Surrogate-model predictions

ML-predicted r2SCAN+rVV10 gives YSb(100) on top of ZnSnSb₂(110) (remark: this method failed a lab check: work of separation) an interfacial work of separation of 0.73 J/m2. ML-predicted r2SCAN+rVV10 predicts that Fm-3m NiSi2(111) on Pnnm InS(010) (remark: this method failed a lab check: work of separation) has an interfacial work of separation of 1.24 J/m2. ML-predicted r2SCAN+rVV10 gives Pm(0001) on top of TiC(100) an interfacial work of separation of 2.64 J/m2. ML-predicted r2SCAN+rVV10 gives LuS(100) on top of LaGa₂(101̄2) an interfacial work of separation of 1.33 J/m2. ML-predicted r2SCAN+rVV10 predicts that ZrIr₃(100) on top of TaC(100) has an interfacial work of separation of 3.97 J/m2. ML-predicted r2SCAN+rVV10 gives Pnma Co2Si(001) on Pmn21 Cu2ZnSiS4(010) (remark: this method failed a lab check: work of separation) an interfacial work of separation of 1.23 J/m2. ML-predicted r2SCAN+rVV10 predicts that LaMg(110) on top of hexagonal NbN(101̄0) has an interfacial work of separation of 2.69 J/m2. ML-predicted r2SCAN+rVV10 gives Cu(100) on top of IrGe(001) an interfacial work of separation of 2.78 J/m2.